Rough figures, taken from calculations and perturbed at random.

For a-Ti0.50Si0.50/Si interface model 14 with B_Si in plane 5 (site 1, 4 Si in the first shell), the approximate r2SCAN (VASP, relaxed) electron barrier height shift is 0.83 eV.
Entry for Ga on As's site next to Mg on Ga's site in zinc-blende GaAs (F-43m): approximate r²SCAN complex binding energy (energy cost of separating the pair) for (Ga_As–Mg_Ga)⁻ from Ga_As⁰ + Mg_Ga⁻ = about 0.8 eV.
If you need the complex binding energy (energy cost of separating the pair) for (Ga_Al–V_N)⁺ from Ga_Al⁰ + V_N⁺ for Ga on Al's site next to a vacancy of N in wurtzite AlN (P63mc), approximate HSE06 gives 0.20 eV.
The entry for S substituting for Ge or Si at the Ge/Si(110) heterointerface (0.8×10¹⁴ per cm²) records the approximate r²SCAN segregation energy relative to bulk silicon as -0.02 eV.
The entry for Co interstitial migration in hafnia (P2_1/c, #14, monoclinic, q=+2, unpaired electrons: 1) (remark: If the spin changes on the way, to 3 unpaired electrons, the barrier in r2SCAN could be as low as 3.10 eV; If the spin changes on the way, to 3 unpaired electrons, the barrier in HSE06 could be as low as 2.89 eV) records the approximate r²SCAN upper-bound estimate of the three-dimensional migration energy barrier as about 3.37 eV.
Based on approximate r²SCAN, the band offset shift (Al0.5Ga0.5As − GaAs) for substitutional Fe on the Al or Ga site at the Al0.5Ga0.5As/GaAs(001) heterointerface (1.56×10¹⁴ per cm²) is estimated at about 0.06 eV.
The approximate HSE06 migration energy along [0 0 1] for Ga interstitial migration in silicon dioxide (P3_221, #154, α-quartz, q=+3) is 0.00 eV.
For a system consisting of the S-decorated Cu Σ27(115) grain boundary (structure II, interstitial position 3), the approximate r²SCAN average segregation energy per defect is about -0.31 eV.
The value we adopt for the approximate r²SCAN lowest site segregation energy ΔE_seg of a solid solution of boron in molybdenum at a temperature of 600 K is -4.1 eV.
Within the approximate r2SCAN+rVV10 with HSE06 band edges approximation, the valence-band offset (SnS minus SrFI) for SrFI/SnS bilayer (remark: this method failed a lab check: barrier for holes) takes the value about 2.53 eV.
The approximate HSE06 number for the energy of segregation to the interface from within Si0.5Ge0.5 of the Si0.5Ge0.5/Si(001) heterojunction with Se on an interfacial Ge or Si site (1.69×10¹⁴ per cm²) (remark: the alloy is an ordered stand-in) is about -0.01 eV.
For SnO/GaS bilayer (remark: this method failed a lab check: barrier for holes), we find the approximate r2SCAN+rVV10 with HSE06 band edges valence-band offset (GaS minus SnO) to be about -0.9 eV.
In the case of BaMg2Bi2(10-11) [P-3m1] covered by Li3PO4(100) [Pnma], the valence-band offset (Li3PO4 minus BaMg2Bi2) from approximate r2SCAN+rVV10 with HSE06 band edges is -4.81 eV.
In the approximate r²SCAN description of Mg in place of Ge or Si at the interface of Si0.5Ge0.5 on Si(111) (1.95×10¹⁴ per cm²) (remark: the alloy is an ordered stand-in), the segregation energy relative to bulk silicon is -0.51 eV.
Result for Sn on Si's site next to a vacancy of O in α-quartz SiO2 (P3221) (remark: Sn_Si–v_O(+2) may not be converged), approximate HSE06 level, metastable (2+/+) level relative to the valence band maximum: about 2.1 eV.
